crystal & functional & remark & E-modulus [GPa] \\
\hline
amorphous Se76Zr24 oxide & ML-r²SCAN+rVV10 & a learned potential made the glass & 47.1 \\
Al$_{30.4}$B$_{6.7}$Zr$_{2.4}$O$_{60.5}$ glass & ML-r²SCAN+rVV10 & a learned potential made the glass & 143 \\
Hf–Mg–Y–B–O–N glass (24.4 at.% Hf, 5.8 at.% Mg, 4.6 at.% Y, 3.9 at.% B, 49 at.% O and 12.3 at.% N) & ML-r²SCAN+rVV10 & a learned potential made the glass & 139 \\
Ge–Ga–O glass (23.6 at.% Ge, 11.6 at.% Ga and 64.7 at.% O) & ML-r²SCAN+rVV10 & a learned potential made the glass & 59 \\
HfGeTeS glass (atomic ratio Hf:Ge:Te:S = 10:20:63:7) & ML-r²SCAN+rVV10 & a learned potential made the glass & 23.4 \\
glassy FeHfCo (atomic ratio Fe:Hf:Co = 72:17:11) & ML-r2SCAN & a learned potential made the glass; the modulus is about 15% above a fully relaxed glass's & 136 \\
Al–La–Si–O–N glass (31.2 at.% Al, 9.5 at.% La, 2.6 at.% Si, 37.4 at.% O and 19.3 at.% N) & ML-r²SCAN+rVV10 & a learned potential made the glass & 135 \\
In$_{22.4}$Al$_{13.2}$La$_{4.4}$O$_{60}$ glass & ML-r²SCAN+rVV10 & a learned potential made the glass & 108 \\